ML-optB86b-vdW gives MgCu$_{2}$O$_{2}$ in I4$_{1}$/amd an average volume per atom of 11 Å³/atom.

ML-r2SCAN+rVV10 predicts that BaZn(SeO$_{3}$)$_{2}$ in P2$_{1}$/c has an average volume per atom of 16 Å³/atom.